* Ta10GeS6O7 (P2/c), neutral missing O atom (V_O), oxygen-rich environment: ML-DFT (r2SCAN) ΔEf 5.09 eV
* Na3Hf2Si4N9 (P2/c), neutral missing N atom (V_N), nitrogen-rich environment: ML-DFT (r2SCAN) ΔEf 4.38 eV
* ordered NbW0.5Mo0.5 (P4/mmm), neutral missing W atom (V_W), tungsten-rich environment: ML-DFT (r2SCAN) ΔEf 3.26 eV
* Lu6TcO12 (R-3), neutral O vacancy, O-rich: ML-DFT (r2SCAN) ΔEf 3.06 eV
* lead calcium palladium oxide PbCaPdO3 (C2/m), neutral missing O atom (V_O), oxygen-rich environment: ML-DFT (r2SCAN) ΔEf 2.66 eV
* palladium antimonide PdSb2 (Pnnm), neutral missing Pd atom (V_Pd), palladium-rich environment: ML-DFT (r2SCAN) ΔEf 2.13 eV
* barium rhodium phosphide BaRh2P2 (I4/mmm), neutral missing Rh atom (V_Rh), rhodium-rich environment: ML-DFT (r2SCAN) ΔEf 1.84 eV
* ordered TiSn0.25Si0.75 (P21/m), neutral missing Si atom (V_Si), silicon-rich environment: ML-DFT (r2SCAN) ΔEf 2.36 eV
* ZnAlSbTe (R3m), neutral Al vacancy, Al-rich: ML-r²SCAN+rVV10 ΔEf 3.04 eV
* francium zinc phosphide Fr4ZnP2 (R-3m), neutral missing Zn atom (V_Zn), zinc-rich environment: ML-r²SCAN+rVV10 ΔEf 1.70 eV
* ordered Sc0.25Ga0.75N (Cm), neutral missing N atom (V_N), nitrogen-rich environment: ML-DFT (r2SCAN) ΔEf 3.42 eV
* Li6NI3 (I4/m), neutral missing N atom (V_N), nitrogen-rich environment: ML-DFT (r2SCAN) ΔEf 3.25 eV
* Cu2TiTeO6 (P4mm), neutral missing O atom (V_O), oxygen-rich environment: ML-DFT (r2SCAN) ΔEf 2.20 eV
* strontium zinc boride Sr2Zn5B4 (Fmmm), neutral missing B atom (V_B), boron-rich environment: ML-DFT (r2SCAN) ΔEf 1.43 eV
* La2CoPdO6 (R-3), neutral O vacancy, O-rich: ML-DFT (r2SCAN) ΔEf 2.67 eV
* Li2TaNbO4 (Amm2), neutral Nb vacancy, Nb-rich: ML-r²SCAN+rVV10 ΔEf 3.39 eV